Predictions of a model fitted to DFT for possibly hypothetical materials:

With ML-r²SCAN, we obtain for Zn3BeB6O13 (space group R3m) a ⟨ħω_LO⟩ of 95 meV. Calculations on KScPbS4 (space group P2_1) with ML-r²SCAN yield a ⟨ħω_LO⟩ of 30 meV. Calculations on Ge4SiO4TeSe5 (space group C2) with ML-r²SCAN yield a ⟨ħω_LO⟩ of 39 meV. With ML-r²SCAN+rVV10 and r²SCAN, we obtain for BeGaAs3O7 (space group P21/c) a ⟨ħω_LO⟩ of 70 meV. Calculations on Hf7Ti7N4O22 (space group Cc) with ML-r²SCAN yield a ⟨ħω_LO⟩ of 78 meV. Calculations on C6H8N2O3 (space group P-1) with ML-r²SCAN+rVV10 and r²SCAN yield a ⟨ħω_LO⟩ of 53 meV. Calculations on LaGd3V4O16 (space group C222) with ML-r²SCAN yield a ⟨ħω_LO⟩ of 60 meV. With ML-r²SCAN+rVV10 and r²SCAN, we obtain for FrLiZnS2 (space group I-4m2) a ⟨ħω_LO⟩ of 30 meV. With ML-r²SCAN, we obtain for Ge3O3Se (space group R-3) a ⟨ħω_LO⟩ of 53 meV. Calculations on MgScO(GaO3) (space group Pnma) with ML-r²SCAN yield a ⟨ħω_LO⟩ of 79 meV. Calculations on Hf2ZrTi5O16 (space group P2/m) with ML-r²SCAN yield a ⟨ħω_LO⟩ of 83 meV. Calculations on Ba5Au2O8 (space group I4/mmm) with ML-r²SCAN yield a ⟨ħω_LO⟩ of 36 meV. Calculations on Mg2Zn4Te7O23 (space group I4_1/amd) with ML-r²SCAN yield a ⟨ħω_LO⟩ of 59 meV. Calculations on Mg3BeS4 (space group R3m) with ML-r²SCAN yield a ⟨ħω_LO⟩ of 56 meV. With ML-r²SCAN, we obtain for barium metaphosphate (BaP2O6) (space group C2/m) a ⟨ħω_LO⟩ of 45 meV. With ML-r²SCAN+rVV10 and r²SCAN, we obtain for LaCdTeSe (space group R-3) a ⟨ħω_LO⟩ of 20 meV. With ML-r²SCAN, we obtain for BaAg2MgNb2O8 (space group P-3) a ⟨ħω_LO⟩ of 42 meV. With ML-r²SCAN+rVV10 and r²SCAN, we obtain for Rb2SiAs2 (space group Ibam) a ⟨ħω_LO⟩ of 20 meV. Calculations on Y3BiOF10 (space group Pm) with ML-r²SCAN yield a ⟨ħω_LO⟩ of 53 meV. Calculations on HoSc3(AlO3)4 (space group P-1) with ML-r²SCAN yield a ⟨ħω_LO⟩ of 78 meV. Calculations on Hg(OH)Cl (space group P2_12_12_1) with ML-r²SCAN yield a ⟨ħω_LO⟩ of 27 meV. Calculations on Sr8Si3GeH8Se12 (space group P1) with ML-r²SCAN yield a ⟨ħω_LO⟩ of 24 meV. Calculations on Ba2PaIn3Bi4S15 (space group C2/m) with ML-r²SCAN+rVV10 and r²SCAN yield a ⟨ħω_LO⟩ of 26 meV. Calculations on CsGeClO6 (space group P312) with ML-r²SCAN yield a ⟨ħω_LO⟩ of 41 meV.